Output of a DFT surrogate for known or invented materials (not simulated directly):

Crystal; Symmetry; Case; Theory; Remark; Result
Ga3Cr15Si5As2; P-3; -; ML-r²SCAN; -; shear modulus 79 GPa
C3H7MgNO7; P212121; C and O on each other's sites, charge: 0; ML-r2SCAN+rVV10; -; energy to exchange two nearby atoms 4.51 eV
Fd-3m TiW(110) [bcc (110)] on Pnma MoO3(100); -; -; ML-r2SCAN+rVV10; this method failed a lab check; work of separation 4.09 J/m²
amorphous As0.34Te0.31Se0.28Bi0.07; -; -; ML-r²SCAN; a learned potential made the glass; static dielectric constant 20.7
PdAgCs; Pmma; -; ML-r2SCAN+rVV10; -; predicted band gap 0.00 eV
ScLaSi4; Pbam; neutral La vacancy defect, lanthanum chemical potential at its upper limit; ML-r²SCAN; -; formation energy 3.92 eV
(100) PdGaNb2Sr surface; P4/nmm; -; ML-r²SCAN; -; work function 3.47 eV
(013) MoHfP surface; Pnma; -; ML-r²SCAN; -; work function 4.04 eV
VFe2Se3; Pmmn; neutral vanadium vacancy defect, vanadium chemical potential at its upper limit; ML-r2SCAN+rVV10; -; formation energy 2.25 eV
BiAgCa2S4; Fmm2; Ca antisite on the Bi site; ML-r2SCAN with HSE06 band edges; further charges may be stable; transition level above valence band (0/-1) 0.01 eV
amorphous S0.89Si0.11; -; -; ML-r2SCAN+D3; a learned potential made the glass; formation energy -0.17 eV/atom
La4CuO2(O2)3; P-6; (12-30) surface; ML-r2SCAN+U+rVV10; -; ionization potential 5.26 eV
(210) NbRbBr6 surface; F-43m; from the bulk band edges; ML-r2SCAN+rVV10; -; ionization potential 6.91 eV
c-BN(110)–ZrPd3 interface; -; -; ML-r2SCAN with HSE06 band edges; this method failed a lab check; electron barrier 2.80 eV
Mn2Ca2O7; P-1; -; ML-r2SCAN+U; -; mean electron effective mass 8.1 electron masses
LuNdO3; R3c; -; ML-r²SCAN; -; mean lattice thermal conductivity with one isotope of each element at 300 K by the Boltzmann equation in r2SCAN 6.2 W/(m K)